Neural-network predictions for known or invented materials (not calculations).

Calculations on Cr3Fe on a ZrO2 substrate with ML-r2SCAN (remark: a learned potential made the glass; this method failed a lab check) yield an effective work function of 4.1 eV. With ML-r2SCAN, we obtain for crystalline NbLuC2 on a SiO2 substrate (remark: a learned potential made the glass; this method failed a lab check) an effective work function of 4.0 eV. Calculations on largely disordered ZrBi on amorphous ZrO2 with ML-r2SCAN (remark: a learned potential made the glass; this method failed a lab check) yield an effective work function of 3.6 eV. With ML-r2SCAN, we obtain for crystalline TaTiC2 on a ZrO2 substrate, with 7 O/nm² at the interface (remark: a learned potential made the glass; this method failed a lab check) an effective work function of 3.7 eV. Calculations on crystalline Hf3ZrN4 on a ZrO2 substrate with ML-r2SCAN (remark: a learned potential made the glass; this method failed a lab check) yield an effective work function of 3.5 eV. Calculations on PtSi on an Al2O3 substrate with ML-r2SCAN (remark: a learned potential made the glass; this method failed a lab check) yield an effective work function of 4.5 eV. With ML-r2SCAN, we obtain for crystalline Ta3AlN4 on a HfSiO4 substrate, with 7 O/nm² at the interface (remark: a learned potential made the glass; this method failed a lab check) an effective work function of 4.9 eV. With ML-r2SCAN, we obtain for Zr3Y on amorphous SiO2 (remark: a learned potential made the glass; this method failed a lab check) an effective work function of 3.4 eV. Calculations on crystalline Ta3HfN4 on amorphous Al2O3 with ML-r2SCAN (remark: a learned potential made the glass; this method failed a lab check) yield an effective work function of 4.7 eV. Calculations on AgPt on a ZrO2 substrate with ML-r2SCAN (remark: a learned potential made the glass; this method failed a lab check) yield an effective work function of 4.4 eV. Calculations on crystalline Hf3AlC4 on a ZrO2 substrate, with 4.5 O/nm² at the interface with ML-r2SCAN (remark: a learned potential made the glass; this method failed a lab check) yield an effective work function of 3.5 eV. With ML-r2SCAN, we obtain for Re3Lu on a HfSiO4 substrate, with 7 O/nm² at the interface (remark: a learned potential made the glass; this method failed a lab check) an effective work function of 4.1 eV. With ML-r2SCAN, we obtain for Tl3In on an Al2O3 substrate (remark: a learned potential made the glass; this method failed a lab check) an effective work function of 3.8 eV. With ML-r2SCAN, we obtain for CuNi on an Al2O3 substrate (remark: a learned potential made the glass; this method failed a lab check) an effective work function of 4.3 eV. With ML-r2SCAN, we obtain for crystalline Sb3Mg on amorphous Al2O3 with 4.5 O/nm² between them (remark: a learned potential made the glass; this method failed a lab check) an effective work function of 4.6 eV. With ML-r2SCAN, we obtain for Co3Pt on a ZrO2 substrate, with 2 O/nm² at the interface (remark: a learned potential made the glass; this method failed a lab check) an effective work function of 4.8 eV. Calculations on Ir3W on a HfO2 substrate with ML-r2SCAN (remark: a learned potential made the glass; this method failed a lab check) yield an effective work function of 4.5 eV. Calculations on VOs on a HfO2 substrate with ML-r2SCAN (remark: a learned potential made the glass; this method failed a lab check) yield an effective work function of 4.0 eV. With ML-r2SCAN, we obtain for largely disordered AuTl on a HfO2 substrate, with 4.5 O/nm² at the interface (remark: a learned potential made the glass; this method failed a lab check) an effective work function of 5.5 eV. Calculations on CrHf on amorphous Al2O3 with ML-r2SCAN (remark: a learned potential made the glass; this method failed a lab check) yield an effective work function of 3.6 eV. Calculations on Tc3Ru on a ZrO2 substrate with ML-r2SCAN (remark: a learned potential made the glass; this method failed a lab check) yield an effective work function of 4.3 eV. Calculations on V on a SiO2 substrate with ML-r2SCAN (remark: a learned potential made the glass; this method failed a lab check) yield an effective work function of 3.9 eV. With ML-r2SCAN, we obtain for AgNi on a ZrO2 substrate (remark: a learned potential made the glass; this method failed a lab check) an effective work function of 4.1 eV. Calculations on largely disordered AuRu on a HfO2 substrate with ML-r2SCAN (remark: a learned potential made the glass; this method failed a lab check) yield an effective work function of 4.9 eV. Calculations on crystalline Nb3HfC4 on a ZrO2 substrate, with 2 O/nm² at the interface with ML-r2SCAN (remark: a learned potential made the glass; this method failed a lab check) yield an effective work function of 3.8 eV. With ML-r2SCAN, we obtain for AlRe on amorphous Al2O3 with 2 O/nm² between them (remark: a learned potential made the glass; this method failed a lab check) an effective work function of 4.1 eV. Calculations on crystalline Sc3WN4 on a HfO2 substrate, with 2 O/nm² at the interface with ML-r2SCAN (remark: a learned potential made the glass; this method failed a lab check) yield an effective work function of 4.1 eV. With ML-r2SCAN, we obtain for PtCr on a HfO2 substrate (remark: a learned potential made the glass; this method failed a lab check) an effective work function of 4.4 eV. Calculations on Al3Ti on amorphous HfO2 with ML-r2SCAN (remark: a learned potential made the glass; this method failed a lab check) yield an effective work function of 3.5 eV. Calculations on crystalline Sc3Zr on an Al2O3 substrate, with 7 O/nm² at the interface with ML-r2SCAN (remark: a learned potential made the glass; this method failed a lab check) yield an effective work function of 3.1 eV. With ML-r2SCAN, we obtain for MgIr on a HfO2 substrate, with 4.5 O/nm² at the interface (remark: a learned potential made the glass; this method failed a lab check) an effective work function of 4.1 eV. With ML-r2SCAN, we obtain for Pt3Tl on a HfSiO4 substrate (remark: a learned potential made the glass; this method failed a lab check) an effective work function of 4.8 eV.